Estimated by a model fitted to DFT

crystal & functional & remark & result \\
\hline
P63/mmc CuS(0001) on Fd-3m LiGa(111) & surrogate r2SCAN+rVV10 & - & work of separation (WoS) 1.39 J/m2 \\
Os (0001)/zircon-type ScPO4 (100) & surrogate r2SCAN+rVV10 & this method failed a lab check: a work of adhesion's change between two substrates & interfacial cleavage energy 0.72 J/m2 \\
monoclinic Bi2O3 (010) covered by tetragonal Sr2Nb5O9 (001) & surrogate r2SCAN+rVV10 & this method failed a lab check: work of separation & work of separation (WoS) 0.79 J/m2 \\
cubic LuMg (100) covered by cubic YbHg (111) & surrogate r2SCAN+rVV10 & - & work of separation (WoS) 2.31 J/m2 \\
hexagonal Nb3S4 (10-10) covered by hexagonal SrPd5 (11-21) & surrogate r2SCAN+rVV10 & - & work of separation (WoS) 2.02 J/m2 \\
cubic ZrMo2 (110) covered by orthorhombic HfSi2 (010) & surrogate r2SCAN+rVV10 & - & work of separation (WoS) 4.81 J/m2 \\
hexagonal Mg (0001) covered by TiSi2 (001) [Cmcm] & surrogate r2SCAN+rVV10 & - & work of separation (WoS) 1.79 J/m2 \\
cubic PbTe (100) covered by cubic NdSe (100) & surrogate r2SCAN+rVV10 & this method failed a lab check: work of separation & work of separation (WoS) 0.74 J/m2 \\
monoclinic Ni3Sn4 (001) covered by CsCl-type TbZn (110) & surrogate r2SCAN+rVV10 & - & work of separation (WoS) 2.27 J/m2 \\
Imm2 Cu2SnTe3(101) on Pmmn RuB2(001) & surrogate r2SCAN+rVV10 & - & work of separation (WoS) 2.39 J/m2 \\
NiAl (110)/ζ-Fe2N-type Mo2C (110) & surrogate r2SCAN+rVV10 & this method has passed no lab check, and failed one on pairs that react & interfacial cleavage energy 3.4 J/m2 \\
cubic ZnSe (110) covered by rutile RuO2 (100) & surrogate r2SCAN+rVV10 & this method failed a lab check: work of separation & work of separation (WoS) 0.65 J/m2 \\
P4/mbm Nb3B2(110) on Fm-3m Li2O(111) & surrogate r2SCAN+rVV10 & this method failed a lab check: work of separation & work of separation (WoS) 1.63 J/m2 \\
monoclinic InTaO4 (110) covered by hexagonal NbB2 (10-11) & surrogate r2SCAN+rVV10 & this method failed a lab check: work of separation & work of separation (WoS) 1.46 J/m2 \\
orthorhombic Na3AgO2 (001) covered by tetragonal ZrO2 (100) & surrogate r2SCAN+rVV10 & - & work of separation (WoS) 1.13 J/m2 \\
cubic TiIr3 (111) covered by rhombohedral B13C2 (01-15) & surrogate r2SCAN+rVV10 & - & work of separation (WoS) 4.43 J/m2 \\
cubic Ta3Al2C (110) covered by hexagonal MoC (10-10) & surrogate r2SCAN+rVV10 & - & work of separation (WoS) 4.41 J/m2 \\
La (111)/orthorhombic perovskite-type LaInO3 (001) & surrogate r2SCAN+rVV10 & this method failed a lab check: a work of adhesion's change between two substrates & interfacial cleavage energy 3.04 J/m2 \\
tetragonal MoSi2 (001) covered by cubic BaNbO3 (100) & surrogate r2SCAN+rVV10 & - & work of separation (WoS) 1.86 J/m2 \\
Hf (0001)/FeB-type TiSi (001) & surrogate r2SCAN+rVV10 & this method has passed no lab check, and failed one on pairs that react & interfacial cleavage energy 3.4 J/m2 \\
tetragonal BaCu2O2 (001) covered by fcc Au (100) & surrogate r2SCAN+rVV10 & this method failed a lab check: work of separation & work of separation (WoS) 1.41 J/m2 \\
tetragonal BiOCl (001) covered by α-Pt2Si (112) & surrogate r2SCAN+rVV10 & this method failed a lab check: work of separation & work of separation (WoS) 0.38 J/m2 \\
CsCl-type LiTl (110) covered by tetragonal Zr3Te (110) & surrogate r2SCAN+rVV10 & - & work of separation (WoS) 2.28 J/m2 \\
La (001)/V-terminated 211 MAX-type V2AlC (0001) & surrogate r2SCAN+rVV10 & this method has passed no lab check, and failed one on pairs that react & interfacial cleavage energy 2.83 J/m2 \\
cubic PbTiO3 (100) covered by α-Pt2Si (100) & surrogate r2SCAN+rVV10 & this method failed a lab check: work of separation & work of separation (WoS) 1.22 J/m2 \\
cubic Rb2S (111) covered by cubic ScSe (100) & surrogate r2SCAN+rVV10 & this method failed a lab check: work of separation & work of separation (WoS) 0.19 J/m2 \\
PbFCl-type LaSF (001) covered by trirutile ZnSb2O6 (100) & surrogate r2SCAN+rVV10 & - & work of separation (WoS) 0.88 J/m2 \\
P-6m2 MoC(10-10) on P42/mnm RuO2(110) & surrogate r2SCAN+rVV10 & - & work of separation (WoS) 2.51 J/m2 \\
hexagonal Co (0001) covered by L12 NbRh3 (100) & surrogate r2SCAN+rVV10 & - & work of separation (WoS) 4.85 J/m2 \\
cubic Ge (110) covered by hexagonal Be (10-11) & surrogate r2SCAN+rVV10 & this method failed a lab check: work of separation & work of separation (WoS) 2.04 J/m2 \\
P3121 Se(10-10) on P63/mmc MnTe(10-12) & surrogate r2SCAN+rVV10 & - & work of separation (WoS) 0.61 J/m2 \\
Pm-3m PaIr3(110) on Pm-3m SrTl(110) & surrogate r2SCAN+rVV10 & - & work of separation (WoS) 3.43 J/m2 \\